Approximate values from a learned model for possibly hypothetical materials (not calculations).

Calculations on non-crystalline Se0.58Ge0.24Te0.18 with ML-r2SCAN+rVV10 (remark: a learned potential made the glass) yield a mass density (ρ) of 4.45 g/cm³. With ML-DFT-r2SCAN, we obtain for non-crystalline Zr0.52B0.43Ca0.05 (remark: a learned potential made the glass) a mass density (ρ) of 5.52 g/cm³.